formula; symmetry; system; method; remark; result
monoclinic Nb3Tc2Si3C(001) slab; C2/m, No. 12; -; ML-r2SCAN+rVV10; -; work function 4.28 eV
orthorhombic Tl2SiTe3(111) slab; Pnma, No. 62; -; ML-r2SCAN; -; surface energy 0.15 J/m2
triclinic Ba3NaVAs2O10; P-1, No. 2; -; ML-r2SCAN; without LO-TO splitting; highest zone-center phonon frequency 857 cm-1
orthorhombic Rb3KTe4; Pbam, No. 55; -; ML-r2SCAN; -; electronic permittivity by r2SCAN 5.17
triclinic C8H12BrNO3(03-1) slab; P1, No. 1; from the bulk band edges; ML-HSE06; -; ionization energy 6.59 eV
orthorhombic Mg6GaSn3Pt4; Pmmn, No. 59; v_Sn (q = 0) defect, Sn-rich chemical potentials; ML-r2SCAN; -; formation energy 1.79 eV
Mg0.7Zr0.3O1.3/single-layer WS2; -; -; ML-r2SCAN with hybrid band edges; "a learned potential made the glass; this method failed a lab check"; electron barrier 2.70 eV
orthorhombic Ta2Pd3Se8; Pbam, No. 55; H_i defect; ML-DD-RSH-CAM; further charges may be stable; transition level above valence band (0/-1) 1.12 eV